At the ML-r2SCAN+U+rVV10 level, Mo2MnO8 (P-1, No. 2) (for T = 300 K) shows an isotopically pure lattice thermal conductivity of 9.6 W/(m K).
At the ML-r2SCAN+rVV10 level, Mn2CaP2 (P-3m1, No. 164) (for T = 300 K) shows an isotopically pure lattice thermal conductivity of 11.3 W/(m K).
At the ML-r2SCAN+rVV10 level, Cu3Mg3BaTe2P7 (P-1, No. 2) (for T = 300 K) shows an isotopically pure lattice thermal conductivity of 1.33 W/(m K).
According to ML-r2SCAN+rVV10, Ca2OI2 (Ibam, No. 72) (for T = 300 K) has an isotopically pure lattice thermal conductivity of 1.36 W/(m K).
At the ML-r2SCAN meta-GGA level, AlGa7Cd8P8S8 (P1, No. 1) (for T = 300 K) shows an isotopically pure lattice thermal conductivity of 8.6 W/(m K).
At the ML-r2SCAN+rVV10 level, Ga2YRb6KO8 (Pbca, No. 61) (temperature: 300) shows a mean lattice thermal conductivity with one isotope of each element at 300 K by the Boltzmann equation in r2SCAN of 0.76 W/(m K).
At the ML-r2SCAN+rVV10 level, SnAl2CaAs4 (I-42m, No. 121) (for T = 300 K) shows an isotopically pure lattice thermal conductivity of 3.5 W/(m K).
According to ML-r2SCAN meta-GGA, TaPbO2N (P3_1, No. 144) has a mean lattice thermal conductivity with one isotope of each element at 300 K by the Boltzmann equation in r2SCAN of 2.37 W/(m K).
At the ML-r2SCAN meta-GGA level, GaMnGd3Te7 (P6_3, No. 173) (for T = 300 K) shows an isotopically pure lattice thermal conductivity of 0.82 W/(m K).
At the ML-r2SCAN+rVV10 level, Tl3Ac2BiS6 (C2/m) (at 300 K) shows an isotopically pure lattice thermal conductivity of 0.80 W/(m K).
At the ML-r2SCAN+rVV10 level, CdCaSi2As4 (I-4, No. 82) (for T = 300 K) shows an isotopically pure lattice thermal conductivity of 1.43 W/(m K).
At the ML-r2SCAN+rVV10 level, BiCaSiS4 (P4/nnc, No. 126) (temperature: 300) shows a mean lattice thermal conductivity with one isotope of each element at 300 K by the Boltzmann equation in r2SCAN of 1.85 W/(m K).
At the ML-r2SCAN+rVV10 level, Ca2Ge3F15 (P1, No. 1) (for T = 300 K) shows an isotopically pure lattice thermal conductivity of 0.77 W/(m K).
At the ML-r2SCAN meta-GGA level, Hf2V3ReS4O8F3 (P-1) (at 300 K) shows an isotopically pure lattice thermal conductivity of 5.8 W/(m K).
According to ML-r2SCAN+U, Ti3FeMg2O8 (R-3, No. 148) (for T = 300 K) has an isotopically pure lattice thermal conductivity of 11.9 W/(m K).
At the ML-r2SCAN meta-GGA level, SrTm2S4 (Pnma) (at 300 K) shows an isotopically pure lattice thermal conductivity of 2.94 W/(m K).